formula; space group; functional; mean electron mass [m_e]
C10H8CdN2O4Te; P-421m; ML-r²SCAN+rVV10; 6.3
Sr₅Cd₅As₅I₃Br₂; R3̄m; ML-r²SCAN+rVV10; 0.193
C₉H₁₀NO₉Tb; P1̄; ML-r²SCAN+rVV10; 7.4
Tl5SbO5; C2; ML-r2SCAN; 0.54
Ga3AsS3; Pc; ML-r²SCAN+rVV10; 0.220
MgSiO3; R-3; ML-r2SCAN; 0.41
NaCoGe₂O₆; C2/c; ML-r²SCAN+U; 6.0
calcium aluminum phosphide (Ca₃AlP₃); P2₁/c; ML-r²SCAN+rVV10; 0.87